## β-Al1.5In0.5O3/β-Al0.5In0.25Ga1.25O3 interface on a (001) β-Al0.75Ga1.25O3 substrate
an ML model of a dielectric-dependent hybrid with spin–orbit coupling results
remark: this method failed a lab check
electron barrier from the first layer into the second: -0.59 eV

## orthorhombic Mn3Pd5 (Cmmm, #65)
ML-r²SCAN results
predicted band gap: 0.00 eV